This document contains no calculations or measurements, only machine-learned estimates of what each named method would give. Some random noise has been added.

System: Pb(001)/RhSi(110) (FeSi structure) with 9.2 atoms/nm² of Ti between film and substrate (remark: not checked against measurements); functional: ML-r²SCAN; interfacial work of separation (both surfaces relaxed, impurity retained by the one that binds it more strongly): 1.9 J/m².
Evaluating the relaxed interfacial work of separation for the Sn(100)/CeO$_2$(111) (fluorite structure) boundary decorated with N at 11.4 atoms per nm² (remark: not checked against measurements) with ML-r²SCAN gives about 0.1 J/m².
The relaxed work of adhesion for a layer of Al$_3$Sc(111) on a substrate of WSi$_2$(001) (molybdenum disilicide structure) with B at 7.3 atoms per nm² sandwiched between them (remark: not checked against measurements), according to ML-r²SCAN, is about 2.3 J/m².
Turning to an interface holding B at a dose of 1.2e15 cm^-2 between Cd(0001) and ZrO$_2$(101) (tetragonal zirconia structure) (remark: not checked against measurements), the ML-r²SCAN relaxed work of separation (cost per unit area of detaching the film, with the impurity on the more favourable face) amounts to 0.6 J/m².
This section concerns Pt(111) on Al$_2$O$_3$(11-20) (corundum structure) with a sheet density of 8.4e14 Cl atoms per cm² trapped beneath the film (remark: not checked against measurements), whose relaxed work of separation in ML-r²SCAN is 0.07 J/m².
Next is the RuAl(110)/B-terminated ZrB$_2$(0001) (aluminium diboride structure) junction incorporating Ti at 1/4 monolayer coverage (remark: this method has passed no lab check, and failed one on pairs that react), where ML-r2SCAN+rVV10 puts the relaxed work of adhesion at 3.27 J/m².
Here the separation energy per unit area (after relaxation, impurity kept on the side that minimizes the energy) for an overlayer of Bi(0001) on MoN-terminated MoN(11-20) (δ-MoN structure) with 3.6e14 Cl atoms per square centimetre at the buried interface (remark: this method has passed no lab check, and failed one on pairs that react) is given by ML-r2SCAN+rVV10 as 0.3 J/m².
The value we adopt for the ML-r2SCAN+rVV10 relaxed separation work (lower of the values for leaving the impurity on the film or on the substrate) of CuZn(110) bonded to Zr-terminated Zr$_2$SnC(0001) (211 MAX structure) with P impurities at 8.2e14 cm⁻² in between (remark: this method has passed no lab check, and failed one on pairs that react) is 2.3 J/m².
